Estimates, from a fitted model

For each compound: ML-estimated thermal conductivity k [W/(m K)]; ML-estimated volume per atom V₀ [Å³]
Ba0.59Sr0.41F2 | 3.39 18.28
Be2OsS6 | 9.8 17.31
Ni3Ge2S6 | 2.77 17.25
Na2YLuF8 | 3.42 12.66
NbF3O | 2.07 13.46
ZrSnN | 23.7 17.37
LaCuSnO | 9.4 19.66
BaIn2GeSe6 | 0.54 28.4
BaAl2GeSe6 | 0.69 26.6
Zr8Cr3Ni3Pd4O8 | 2.81 13.34
HfCoIn | 6.1 17.38
SnFeBi | 7.0 21.7
MgGa2GeS6 | 1.82 21.9
Cs2LiErF6 | 1.08 17.58
SrNi2MgSi2O8 | 3.28 11.21
CsYW2O8 | 2.52 14.11